ML-r²SCAN with HSE06 band edges predicts that the interface between TaPd2 and SiGe(110) (remark: this method failed a lab check) has an n-type Schottky barrier height of 0.7 eV.